However they are worded, all statements below give machine-learned estimates of the named method's results, not calculations or measurements. Some random noise has been added.

For V(110)/Y2O3(110) (bixbyite structure) with 2.5 atoms/nm² of Zr between film and substrate (remark: this method failed a lab check: a work of adhesion's change between two substrates), the film-substrate work of separation (including relaxation, with the impurity remaining on the surface where it is more stable) at the estimated r2SCAN+rVV10 level of theory is 2.0 J/m².
Within the estimated DFT (r2SCAN) approximation, the work of separation (relaxed separated slabs minus the joined interface, per unit area, with the impurity on its preferred side) for Ti2N(101) (anti-rutile structure) coated with Ag(001), with a sheet density of 4.1e14 H atoms per cm² at the boundary (remark: not checked against measurements) takes the value 1.7 J/m².
Within estimated hybrid DFT (HSE06), the pairing energy (> 0 is attractive) for neutral pair from neutral constituents for Ge on Sn's site next to interstitial Sc in rutile SnO2 (P42/mnm) comes to 1.9 eV.
Evaluating the complex binding energy (neutral defects, energy cost of separating the pair) for interstitial F next to interstitial Ru in diamond cubic Si (Fd-3m) with estimated hybrid DFT (HSE06) gives 0.8 eV.
Turning to Bi occupying one Si site at the interface that Si(110) forms with CuAl (relaxed from COD 9017528) (remark: an idealized interface), the estimated DFT (r2SCAN) segregation energy (negative when the best interface site is more stable than a site inside the semiconductor) amounts to -1.1 eV.
Entry for the Co_i defect bound to a vacancy decorated with three Mg on adjacent substitutional sites in diamond cubic Si (Fd-3m): estimated hybrid DFT (HSE06) interstitial binding energy (relative to the existing neutral cluster and a distant neutral interstitial, positive if bound) = 2.3 eV.
The interface segregation energy for Mg at a site normally held by Ge in the interfacial region of Au2Ga/Ge(100) (remark: an idealized interface), according to estimated DFT (r2SCAN), is -1.31 eV.
